crystal & space group & method & remark & minimum lattice contribution to the thermal conductivity [W m⁻¹ K⁻¹] \\
\hline
ScMg2Ge2 & Pbcn & ML-r²SCAN & probably metallic, and in good metals electrons carry most of the heat & 0.9 \\
Y8Ga8NiPt7 & Pnma & ML-r²SCAN & probably metallic, and in good metals electrons carry most of the heat & 0.64 \\
Pr2CuAu3Ga4 & P-4m2 & ML-r²SCAN & probably metallic, and in good metals electrons carry most of the heat & 0.57 \\
Hf2TiBeB8 & P6/mmm & ML-r²SCAN & probably metallic, and in good metals electrons carry most of the heat & 2.5 \\
Mg4LaTa5 & P4/mmm & ML-r²SCAN & probably metallic, and in good metals electrons carry most of the heat & 0.57 \\
Sc5TaIr2 & P-4m2 & ML-r²SCAN & probably metallic, and in good metals electrons carry most of the heat & 0.61 \\
YAg4Al8 & I4/mmm & ML-r²SCAN & probably metallic, and in good metals electrons carry most of the heat & 1.0 \\
SrLaCo2As2 & P-3m1 & ML-r²SCAN & probably metallic, and in good metals electrons carry most of the heat & 0.72 \\
HfSF & P-1 & ML-r2SCAN+rVV10 & - & 0.81 \\
Y6Ni2Al & P-62m & ML-r²SCAN & probably metallic, and in good metals electrons carry most of the heat & 0.53 \\
Hf4MnFe3Sn4Rh4 & P1 & ML-r²SCAN & probably metallic, and in good metals electrons carry most of the heat & 0.79 \\
Mg6PtGa & I4/mmm & ML-r²SCAN & probably metallic, and in good metals electrons carry most of the heat & 0.72 \\
Ca2CoPd3Al4 & P4mm & ML-r²SCAN & probably metallic, and in good metals electrons carry most of the heat & 0.76 \\
CaCr4Sb12 & Im-3 & ML-r²SCAN & probably metallic, and in good metals electrons carry most of the heat & 0.55 \\
BaTbNb2O5 & P4/nmm & ML-r2SCAN+U & probably metallic, and in good metals electrons carry most of the heat & 1.3 \\
Ba2Pd6ZnB & R-3m & ML-r²SCAN & probably metallic, and in good metals electrons carry most of the heat & 0.58 \\